crystal & space group & theory & result \\
\hline
NaGaBr3 & P21/m & ML-r2SCAN+rVV10 and r2SCAN & ⟨ħω_LO⟩ 20.4 meV \\
Fe5GaP (iron gallium phosphide) & P4/mmm & ML-r²SCAN & mean phonon frequency 219 1/cm \\